Approximate values from a learned model for real and hypothetical materials:

* B$_3$AlO$_6$ (Cmc2$_1$, orthorhombic), Mg substitutional on Al, in the growth that favours it most: ML-r2SCAN with HSE06 band edges (remark: further charges may be stable) ΔH$_f$ (E$_F$ = E$_{VBM}$ + E$_g$/2) -0.44 eV
* intermetallic La$_6$Rh$_3$In (P2$_1$/m, monoclinic), Rh–In exchange defect, charge: 0: ML-r2SCAN antisite pair formation energy (nearby sites) 0.73 eV
* amorphous indium-arsenic-tellurium (28 at.% In, 10 at.% As and 62 at.% Te): ML-r2SCAN with HSE06's shift (remark: a learned potential made the glass; this method failed a lab check) predicted Tauc bandgap E$_g$ 0.84 eV
* InGaAsP (Pmm2, orthorhombic): ML-r2SCAN+rVV10 electron effective mass m* 0.069 m0